Values estimated by a neural network (not simulated directly).

With ML-DFT-r2SCAN, we obtain for UCr$_{2}$Na$_{2}$S$_{6}$ (C2/m) a CBM effective mass of 1.63 mₑ.
Calculations on monolayer GaSe on TiS2 with ML-r2SCAN+rVV10 with HSE06 band edges (remark: this method failed a lab check) yield an electron injection barrier of 2.39 eV.
With ML-r2SCAN+rVV10 with HSE06 band edges, we obtain for the L12 CuAu$_{3}$(100)/tetragonal CuGaS$_{2}$(101) interface (remark: this method failed a lab check) an electron injection barrier of 1.26 eV.
Calculations on LaRu2 on BAs(110) with ML-r2SCAN with HSE06 band edges (remark: this method failed a lab check) yield an electron injection barrier of 1.47 eV.
Calculations on CaSnTa2O8 (C2/c) with ML-r2SCAN+U, with HSE06's ε∞ yield a static ε$_{r}$ of 15.8.
With ML-DFT-r2SCAN, we obtain for the (1 0 0) facet of Sr$_{4}$N$_{2}$S (Cmcm) (from the bulk band edges) a valence band maximum below the vacuum level of 2.50 eV.
Calculations on the monoclinic MoO$_{2}$(10-1)/tetragonal SnO(001) interface with ML-r2SCAN+rVV10 with HSE06 band edges (remark: this method failed a lab check) yield an electron injection barrier of 0.05 eV.
Calculations on Tl$_{2}$Si$_{2}$O$_{5}$ (Fm-3) (temperature: 300) with ML-DFT-r2SCAN yield an average lattice thermal conductivity κ$_{L}$ at 300 K without isotope scattering (Boltzmann transport equation, r2SCAN) of 0.57 W/(m·K).
With ML-DFT-PBEsol, we obtain for V$_{3}$AlMg$_{2}$Rb$_{2}$O$_{12}$ (Cc) a G of 31.5 GPa.
Calculations on O on As's site in CdAs2 (I4122) with ML-r2SCAN+rVV10 with HSE06 band edges (remark: further charges may be stable) yield an ε(+/0) − E$_{v}$ of 0.90 eV.
With ML-r2SCAN+rVV10, we obtain for Tl$_{4}$HCl$_{3}$ (Cmmm) a CBM effective mass of 0.36 mₑ.
With ML-r2SCAN+rVV10 with HSE06 band edges, we obtain for the cubic PdCu$_{3}$(100)/β-Ag$_{2}$MoO$_{4}$(110) interface (remark: this method failed a lab check) an electron injection barrier of 1.70 eV.
Calculations on the InP/MgS heterojunction grown on InP(001) with ML-HSE06 + SOC (remark: this method failed a lab check) yield a conduction band lineup (MgS measured from InP) of 0.97 eV.
With ML-DFT-r2SCAN, we obtain for Hf$_{2}$Se (Im-3m) a bulk modulus of 121 GPa.
With ML-DFT-r2SCAN, we obtain for the (0 0 1) facet of VIn$_{3}$O$_{7}$ (Cmcm) a ΔE_Cl* (r2SCAN) of 0.22 eV.
Calculations on SnHg$_{2}$Se$_{4}$ (I-4) with ML-DFT-r2SCAN (remark: without LO-TO splitting) yield a highest-frequency Γ mode without LO–TO splitting of 229 cm^-1.